Estimates, from a fitted model

Columns: ML-estimated work function [electron volts]; ML-estimated Debye temperature [K]; ML-estimated highest Raman-active frequency [cm-1]
BaFe2Sb2 is 3.14 245 230
WTi<sub>4</sub>O<sub>10</sub> is 4.79 639 820
Ta<sub>2</sub>Ge<sub>0.2</sub>Si<sub>0.8</sub>Te<sub>4</sub> is 4.65 187 410
CrAsS<sub>4</sub> is 4.91 268 470
Ba0.92Fe3.8Pt0.2Sb12.04 is 4.41 287 250
Mn<sub>3</sub>S<sub>4</sub> (#227) is 5.07 311 340
ZrH0.174C0.696 is 3.28 592 820
GaBa<sub>2</sub> is 2.25 133 120